Surrogate-model predictions

| compound | space group | case | method | remark | result |
|---|---|---|---|---|---|
| o-HfO2 | Pca21 | W on Hf's site next to interstitial Li | estimated HSE06 | shallow levels aren't counted | transition level above valence band (-3/-5) 5.64 eV |
| monoclinic ZrO2 | P21/c | Al_Zr-Si_Zr pair | ML-estimated HSE06 | shallow levels aren't counted | ε(-1/-3) − E_V 5.05 eV |
| α-Al2O3 | - | mobile interstitial Ag carrying total charge 0 | estimated r2SCAN | - | energy barrier for diffusion (excluding formation) 1.37 eV |
| HfSiO4 | I41/amd | nearest-neighbor pair of Y on the Hf site and Nb on the Si site | ML-estimated HSE06 | shallow levels aren't counted | ε(+1/0) referenced to the valence band edge 0.05 eV |
| rutile GeO2 | - | 1NN complex of an interstitial H atom with substitutional In on the Ge site | ML-HSE06 | - | pair binding energy for a Fermi level at mid-gap 0.56 eV |
| SiGe, ordered as zinc blende (the real alloy is random) | - | first-neighbour pair formed by Mg occupying one Si site and a single P atom replacing Si | ML-estimated HSE06 | - | E_B (neutral) 1.4 eV |
| cubic BN | - | Si replacing a B atom paired with a Fe interstitial | surrogate HSE06 | shallow levels aren't counted | +1/0 ionization level above the VBM 4.24 eV |
| bixbyite In2O3 | - | 1NN complex of Cr at an interstitial site with Be occupying one In site | estimated HSE06 | shallow levels aren't counted | CBM-referenced depth of ε(+3/+2) 2.22 eV |
| cubic Y2O3 | - | beryllium substituting for yttrium next to lanthanum in place of one yttrium atom | ML-HSE06 | - | binding energy (positive if they attract) (Be_Y(0) + La_Y(0) → Be_Y–La_Y(0)) 0.37 eV |
| boron arsenide | F-43m, No. 216 | interstitial vanadium diffusion, zinc-blende, doubly positive | ML-predicted r2SCAN | - | migration barrier 2.05 eV |
| diamond | - | N substituting for C paired with the Pt_C substitutional defect at nearest-neighbour distance | ML-estimated HSE06 | shallow levels aren't counted | location of ε(+1/0) above the valence band edge 1.82 eV |
| zircon, ZrSiO4 | - | Ga on Zr's site next to Re on Si's site | estimated HSE06 | - | stabilization energy of the pair in Ga_Zr(-1) + Re_Si(+2) → Ga_Zr–Re_Si(+1) 1.06 eV |
| Cu2O | - | Hf(i) in the +3 charge state, cuprite | surrogate r2SCAN | - | diffusion barrier 1.03 eV |
| 3C-SiC | - | F_i interstitial beside interstitial Cl | ML-estimated HSE06 | - | binding energy for Cl_i(+1) + F_i(-1) → Cl_i–F_i(0) 1.31 eV |
| α-quartz SiO2 | - | complex of the O interstitial and substitutional F on the O site at nearest-neighbour separation | estimated HSE06 | - | binding energy evaluated at the valence band's top -0.41 eV |
| wurtzite GaN | - | Li_Ga-Te_N complex | ML-HSE06 | - | neutral binding energy 5.12 eV |
| wurtzite AlN | - | nearest-neighbor pair of an extra, interstitial Li atom and Sn replacing an Al atom | surrogate HSE06 | shallow levels aren't counted | 0/-1 level relative to the VBM 5.42 eV |
| ZnTe | F-43m | Cu on the Zn site paired with a Zn vacancy in charge state -3, zinc-blende | ML-r2SCAN | - | migration enthalpy 1.3 eV |
| diamond cubic Si | - | C_i interstitial paired with a Mn interstitial | ML-estimated HSE06 | shallow levels aren't counted | charge transition level (+1/0) below the conduction band minimum 0.3 eV |
| InGaZnO4 | P2/m | Ti-on-Zn substitution next to Ta on the Zn sublattice, an ordered alloy | ML-predicted HSE06 | shallow levels aren't counted | transition level above valence band (+5/+4) 2.02 eV |
| CdTe | F-43m | C migration by the interstitial mechanism, zinc-blende, charge -1 | ML-HSE06 | - | diffusion barrier 0.86 eV |
| zinc-blende GaP | - | Pd_int^+2 | estimated r2SCAN | - | migration barrier 0.78 eV |
| β-Ga2O3 | - | nearest-neighbor pair of a Cu_Ga substitution and Cl replacing an O atom | ML-predicted HSE06 | shallow levels aren't counted | ε(0/-1) measured down from the conduction band edge 1.8 eV |
| hexagonal La2O3 | - | C_La substitution paired with an Y_La substitution | surrogate HSE06 | - | charge-conserving binding energy for C_La(+1) + Y_La(0) → C_La–Y_La(+1) 0.38 eV |
| germanium | - | interstitial N paired with a Na interstitial | ML-predicted HSE06 | - | binding energy (positive if they attract) (between neutral defects) 1.15 eV |
| CaF2 | Fm-3m | Mn in place of one Ca atom paired with Na on the Ca site | ML-HSE06 | - | binding energy at E_F = the conduction band's bottom -0.6 eV |
| zinc-blende InP | - | Co_i interstitial beside scandium substituting for indium | surrogate HSE06 | shallow levels aren't counted | CBM-referenced depth of ε(+2/+1) 1.07 eV |
| bulk 2H-MoS2 | - | one F atom in place of a host S atom with C at a site normally held by Mo as its nearest neighbour | surrogate HSE06 | shallow levels aren't counted | 0/-1 level, VBM-referenced 0.55 eV |
| fluorite CeO2 | - | complex of Ca in place of one Ce atom and Cl substituting for O | estimated HSE06 | - | binding energy of the complex formed via Ca_Ce(0) + Cl_O(+1) → Ca_Ce–Cl_O(+1) 1.11 eV |
| CuAu-I ordered InGaAs2 | P-4m2 | Be_In-Li_In pair, an ordered alloy | ML-predicted HSE06 | shallow levels aren't counted | transition level above valence band (-1/-2) 0.26 eV |
| rhombohedral LaAlO3 | R-3c | N on O's site next to interstitial Co | surrogate HSE06 | - | fixed-charge binding energy for N_O(+3) + Co_i(+3) → N_O–Co_i(+6) -0.85 eV |
| zinc-blende GaAs | - | Ta_Ga-Ti_Ga pair | ML-predicted HSE06 | shallow levels aren't counted | charge transition level (+3/+2) below the conduction band minimum 1.2 eV |